Surrogate-model predictions

Calculations on a substitutional Ag impurity complexed with a substitutional N impurity in C (space group Fd-3m) with ML-predicted HSE06 yield an Eb (Ag_C²⁻ + N_C⁺ -> (Ag_C–N_C)⁻, positive means attraction) of 5.1 eV.
Calculations on Lu on Hf's site next to interstitial Mn in monoclinic HfO2 (space group P21/c) with surrogate HSE06 yield an Eb (Lu_Hf⁻ + Mnᵢ⁵⁺ -> (Lu_Hf–Mnᵢ)⁴⁺, positive means attraction) of 1.39 eV.
Calculations on Lu on Zn's site next to Mg on Zn's site in InGaZnO4 (space group P2/m) (an ordered alloy) with estimated HSE06 yield an Eb (EF at the VBM, positive means attraction) of 0.05 eV.
Calculations on a W dopant on an In site complexed with a vacancy on the O sublattice in bixbyite In₂O₃ (space group Ia-3) with ML-HSE06 yield an Eb (Fermi level at the host's own trapped hole's level, positive means attraction) of -1.79 eV.
Calculations on a Cd dopant on a Ga site complexed with a Mo dopant on a Ga site in wurtzite GaN with estimated HSE06 yield an Eb (EF at the CBM, positive means attraction) of 0.16 eV.
Calculations on a Nb dopant on an Al site complexed with an O dopant on a N site in 2H-AlN with ML-predicted HSE06 yield an Eb (neutral defects, positive means attraction) of 1.32 eV.
Calculations on a Te dopant on a C site complexed with interstitial C in 4H-SiC with ML-estimated HSE06 yield an Eb (Te_C²⁺ + Cᵢ⁰ -> (Te_C–Cᵢ)²⁺, positive means attraction) of 0.15 eV.
Calculations on P on N's site next to interstitial Fe in BN (space group F-43m) with surrogate HSE06 yield an Eb (EF at midgap, positive means attraction) of 0.29 eV.
With ML-predicted HSE06, we obtain for Cu on Ga's site next to S on P's site in zinc-blende GaP (space group F-43m) an Eb (Cu_Ga²⁻ + S_P⁺ -> (Cu_Ga–S_P)⁻, positive means attraction) of 1.15 eV.
With estimated HSE06, we obtain for a substitutional Mn impurity complexed with an interstitial Na atom in diamond cubic Si an Eb (neutral defects, positive means attraction) of 0.89 eV.
Calculations on Zn on In's site next to interstitial O in zinc-blende InP (space group F-43m) with estimated HSE06 yield an Eb (Zn_In⁻ + Oᵢ⁰ -> (Zn_In–Oᵢ)⁻, positive means attraction) of 0.12 eV.
With surrogate HSE06, we obtain for a Mg dopant on a Ga site complexed with a Re dopant on a Ga site in zinc blende GaAs (space group F-43m) an Eb (Mg_Ga⁻ + Re_Ga²⁺ -> (Mg_Ga–Re_Ga)⁺, positive means attraction) of 0.55 eV.